Machine-learning estimates for possibly hypothetical materials

ML-HSE06 run on Cs3TcN3 (C2/m) finished: high-frequency dielectric constant = 4.4